Values estimated by a neural network for known or invented materials:

With ML-HSE06+SOC, we obtain for an In₀.₇₅Al₀.₂₅As₀.₃₁₂₅P₀.₁₂₅Sb₀.₅₆₂₅/In₀.₀₆₂₅Al₀.₆₂₅Ga₀.₃₁₂₅Sb heterostructure (substrate: CdTe(110)) (remark: this method failed a lab check) a ΔE_c (In₀.₀₆₂₅Al₀.₆₂₅Ga₀.₃₁₂₅Sb relative to In₀.₇₅Al₀.₂₅As₀.₃₁₂₅P₀.₁₂₅Sb₀.₅₆₂₅) of 0.7 eV. Calculations on the (010) NaBaLaSiO₅ surface (space group Ima2) with ML-r2SCAN yield an ionisation energy of 4.6 eV.